Rough figures, taken from calculations and perturbed at random

crystal  system  theory  E_bind (N_O^{0} + Vac_In^{0} ⇌ (N_O-Vac_In)^{0}, isolated defects minus complex) [eV]
bixbyite indium oxide  Vac_In-N_O complex  approximate HSE06  4.1